Estimates, from a fitted model

Furthermore, Li2 Mg1 Se4 Si1 exhibits an ML-estimated band gap of 3.71 electronvolts.
At ambient conditions the ML-estimated band gap of K1 Na1 Se3 Sn1 is 2.10 eV.
material=Mg0.08Zn0.92SiP2, property=ML-estimated band gap, value=2.29 eV
Working with Zn0.94Sr0.06H2? Remember its ML-estimated bandgap is 4.19 electronvolts.
Worth remembering: Cd1 In1 Rb1 S3 has an ML-estimated band gap of 2.6 eV.
Among its properties, Ge2 Mg1 O1 Sr2 Te6 has an ML-estimated band gap of 0.59 eV.
Ba2.7Cd0.3Dy2P4S16 has an ML-estimated band gap E_g that is 3.51 eV.
The ML-estimated energy gap of Ag3 In2 Se6 Tl1 is 1.46 eV.
Mo4H8N2O7.8S5.2; ML-estimated band gap; 2.47 eV
% Zn0.26Ga0.74P0.3S0.7: ML-estimated band gap = 2.35 eV
Yes — the room-temperature ML-estimated forbidden gap of Ba2.6Sr0.4V2Se4O16 is 2.79 electron-volts.
Properties of As4 O5
ML-estimated band gap: 3.5 electron volts